Formula; Symmetry; System; Theory; Remark; Result
ScAl2; P63/mmc; (10-12) surface; ML-BEEF-vdW, on RPBE's structures; -; adsorption energy of O by BEEF-vdW -2.55 eV
gallium phosphide (001) with a diiridium phosphide overlayer; -; -; ML-r2SCAN with HSE06 band edges; this method failed a lab check; electron barrier 1.16 eV
Cu5Pd5Si2; #216; -; ML-r2SCAN; without LO-TO splitting; highest zone-center phonon frequency 338 cm-1
FeGe3; #64; -; ML-r2SCAN; without LO-TO splitting; highest zone-center phonon frequency 302 cm-1